Surrogate-model predictions

film of LiBr(100) [Fm3̄m] on CaI₂(0001) [P3̄m1]; surrogate r2SCAN+rVV10; ideal work of separation (W_sep): 0.18 J/m^2
Fm-3m LiF(100) on P-4m2 Si3Ge(110) [diamond structure (100)]; surrogate r2SCAN+rVV10; ideal work of separation (W_sep): 0.34 J/m^2
film of Be(101̄0) [P6₃/mmc] on La(0001) [P6₃/mmc]; surrogate r2SCAN+rVV10; ideal work of separation (W_sep): 2.99 J/m^2
film of Cu(100) [Fm3̄m] on AcH₂(111) [Fm3̄m]; surrogate r2SCAN+rVV10; ideal work of separation (W_sep): 1.85 J/m^2
Fd-3m PrMg2(100) on I41md TaP(001); surrogate r2SCAN+rVV10; ideal work of separation (W_sep): 3.25 J/m^2
film of Nb₃Si₂(100) [P4/mbm] on Mo₅Si₃(100) [I4/mcm]; surrogate r2SCAN+rVV10; ideal work of separation (W_sep): 4.31 J/m^2
film of Ti₃SiC₂(0001) [P6₃/mmc] on TiTe₂(0001) [P3̄m1]; surrogate r2SCAN+rVV10; ideal work of separation (W_sep): 2.35 J/m^2
Fe(110)–VSi₂(112̄1) interface; surrogate r2SCAN+rVV10 (remark: this method has passed no lab check, and failed one on pairs that react); separation work: 4.28 J/m^2
Pna21 CdP2(100) on Fm-3m SrS(100); surrogate r2SCAN+rVV10; ideal work of separation (W_sep): 0.47 J/m^2
Sn(100)–CdF₂(111) interface; surrogate r2SCAN+rVV10 (remark: this method failed a lab check: a work of adhesion's change between two substrates); separation work: 0.52 J/m^2
film of NaF(100) [Fm3̄m] on Ba₂HfS₄(001) [I4/mmm]; surrogate r2SCAN+rVV10; ideal work of separation (W_sep): 0.41 J/m^2
film of CoPt(100) [P4/mmm] on Cu₃TaSe₄(110) [P4̄3m]; surrogate r2SCAN+rVV10 (remark: this method failed a lab check: work of separation); ideal work of separation (W_sep): 1.73 J/m^2
film of BaNbO₃(100) [Pm3̄m] on WC(112̄0) [P6̄m2]; surrogate r2SCAN+rVV10; ideal work of separation (W_sep): 2.88 J/m^2
Be(0001)–W₂B(101) interface; surrogate r2SCAN+rVV10 (remark: this method has passed no lab check, and failed one on pairs that react); separation work: 4.57 J/m^2
C2/m TiO(001) on P-3m1 BaMg2Sb2(0001); surrogate r2SCAN+rVV10 (remark: this method failed a lab check: work of separation); ideal work of separation (W_sep): 1.2 J/m^2
Fm-3m Au(100) on I-42d CuPN2(101); surrogate r2SCAN+rVV10 (remark: this method failed a lab check: work of separation); ideal work of separation (W_sep): 2.01 J/m^2